Estimates for ideal, clean interfaces

compound & theory & remark & W_sep [J/m2] \\
\hline
orthorhombic PtGe2 (101) on a 3C-Ag (100) substrate & ML-r2SCAN+rVV10 & - & 1.95 \\
tetragonal CuGaSe2 (101) on a rhombohedral CsICl2 (01-12) substrate & ML-r2SCAN+rVV10 & - & 0.38 \\
hexagonal MoC (10-10) on a cubic Fe3O4 (100) substrate & ML-r2SCAN+rVV10 & - & 3.64 \\
tetragonal BaS3 (101) on a cubic Si (111) substrate & ML-r2SCAN+rVV10 & - & 1.53 \\
cubic V3Sb (110) on a cubic Rb2S (111) substrate & ML-r2SCAN+rVV10 & this method failed a lab check: work of separation & 0.92 \\
tetragonal Cu2CdSiTe4 (001) on a stannite-type Ag2ZnSnS4 (001) substrate & ML-r2SCAN+rVV10 & - & 0.51 \\
tetragonal Ti5Te4 (110) on a tetragonal TiAl (101) substrate & ML-r2SCAN+rVV10 & - & 1.62 \\
cubic ZrB12 (100) on a tetragonal Nb3Si (100) substrate & ML-r2SCAN+rVV10 & - & 4.24 \\
tetragonal Ga2AsP (001) [zincblende (100)] on a monoclinic Al2O3 (100) substrate & ML-r2SCAN+rVV10 & - & 0.53 \\
cubic Fe3O4 (111) on a B1 TbTe (100) substrate & ML-r2SCAN+rVV10 & - & 1.91 \\
B1 MgO (100) on a β-BaB2O4 (11-20) substrate & ML-r2SCAN+rVV10 & - & 0.8 \\
I4/mcm Mo5Si3(110) on P42/mnm TaO2(100) & ML-r2SCAN+rVV10 & - & 2.07 \\
tetragonal NbRu (110) on a tetragonal CsN3 (101) substrate & ML-r2SCAN+rVV10 & this method failed a lab check: work of separation & 1.21 \\
rutile-type RuO2 (110) on an orthorhombic VB (010) substrate & ML-r2SCAN+rVV10 & - & 4.76 \\
tetragonal CoGa3 (001) on a tetragonal SnF4 (001) substrate & ML-r2SCAN+rVV10 & this method failed a lab check: work of separation & 0.69 \\
monoclinic ZrTe3 (001) on a trigonal GeO2 (10-11) substrate & ML-r2SCAN+rVV10 & this method failed a lab check: work of separation & 0.38 \\